ML-DFT-r2SCAN predicts that amorphous Zr92Te8 oxynitride with 50% N (remark: a learned potential made the glass) has a zero-frequency dielectric constant of 29.5. ML-DFT-r2SCAN predicts that non-crystalline 74.2TiO2·18.3SiO2·7.5Al2O3 (remark: a learned potential made the glass) has a zero-frequency dielectric constant of 18.2. ML-DFT-r2SCAN gives non-crystalline 65.5ZnO·13Ga2O3·21.5SiO2 (remark: a learned potential made the glass) a zero-frequency dielectric constant of 10.3. ML-DFT-r2SCAN gives non-crystalline 39.9Ga2O3·46.2ZnO·14WO3 (remark: a learned potential made the glass) a zero-frequency dielectric constant of 12.2. ML-DFT-r2SCAN predicts that amorphous Ta70Ge30 oxide (remark: a learned potential made the glass) has a zero-frequency dielectric constant of 14.0. ML-DFT-r2SCAN gives non-crystalline 44.7SnO2·37.6ZnO·17.6Ga2O3 (remark: a learned potential made the glass) a zero-frequency dielectric constant of 13.7. ML-DFT-r2SCAN gives non-crystalline Si0.47Zr0.29B0.24O1.04N0.56 (remark: a learned potential made the glass) a zero-frequency dielectric constant of 9.7. ML-DFT-r2SCAN gives non-crystalline 87HfO2·8.7Lu2O3·4.3TiO2 (remark: a learned potential made the glass) a zero-frequency dielectric constant of 18.7. ML-DFT-r2SCAN predicts that non-crystalline 61.3Li2O·29GeO2·9.7SiO2 (remark: a learned potential made the glass) has a zero-frequency dielectric constant of 8.4. ML-DFT-r2SCAN predicts that amorphous Si75Co25 oxide (remark: a learned potential made the glass) has a zero-frequency dielectric constant of 4.81. ML-DFT-r2SCAN gives non-crystalline Si69C31 (2.223 g/cm3) (remark: a learned potential made the glass) a zero-frequency dielectric constant of 15.7. ML-DFT-r2SCAN predicts that amorphous Ti74Al15Ge11 oxide (remark: a learned potential made the glass) has a zero-frequency dielectric constant of 22.3. ML-DFT-r2SCAN gives non-crystalline Si0.78Zr0.22O1.217N0.522 (remark: a learned potential made the glass) a zero-frequency dielectric constant of 8.0. ML-DFT-r2SCAN predicts that non-crystalline 38.9Al2O3·47.2ZnO·13.9SiO2 (remark: a learned potential made the glass) has a zero-frequency dielectric constant of 9.1. ML-DFT-r2SCAN gives non-crystalline Si38C41H21 (at.%, 2.476 g/cm3) (remark: a learned potential made the glass) a zero-frequency dielectric constant of 9.1. ML-DFT-r2SCAN gives non-crystalline Si0.46Al0.3Y0.24O0.301N0.953 (remark: a learned potential made the glass) a zero-frequency dielectric constant of 12.3. ML-DFT-r2SCAN predicts that non-crystalline 79.1TeO2·16.3Nb2O5·4.7MgO (remark: a learned potential made the glass) has a zero-frequency dielectric constant of 25.0. ML-DFT-r2SCAN gives non-crystalline Zr0.38La0.34Hf0.28O0.531N0.866 (remark: a learned potential made the glass) a zero-frequency dielectric constant of 27.3. ML-DFT-r2SCAN gives amorphous Ag59Mg19Al18In4 oxide (remark: a learned potential made the glass) a zero-frequency dielectric constant of 13.5. ML-DFT-r2SCAN predicts that non-crystalline 49.6Al2O3·34.7SiO2·15.7Y2O3 (remark: a learned potential made the glass) has a zero-frequency dielectric constant of 9.1. ML-DFT-r2SCAN predicts that non-crystalline 56.2Al2O3·21.5SiO2·9.1Lu2O3·13.2BaO (remark: a learned potential made the glass) has a zero-frequency dielectric constant of 8.8. ML-DFT-r2SCAN gives amorphous In63As37 oxide (remark: a learned potential made the glass) a zero-frequency dielectric constant of 13.4. ML-DFT-r2SCAN gives non-crystalline 89K2O·11Al2O3 (remark: a learned potential made the glass) a zero-frequency dielectric constant of 10.0. ML-DFT-r2SCAN gives non-crystalline Al35C47O18 (2.305 g/cm3) (remark: a learned potential made the glass) a zero-frequency dielectric constant of 9.8.